In0.5625Al0.25Ga0.1875As0.25P0.75/In0.9375Al0.0625As0.5P0.5 heterojunction, strained to In0.75Al0.25As (001) by ML-HSE06 with spin–orbit coupling (remark: this method failed a lab check) -> conduction band lineup (In0.9375Al0.0625As0.5P0.5 measured from In0.5625Al0.25Ga0.1875As0.25P0.75) -0.36 eV
β-Ga2O3(100) covered by CoGa3 by ML-DFT-r2SCAN -> interfacial energy per unit area (γ_int) 1.40 J m-2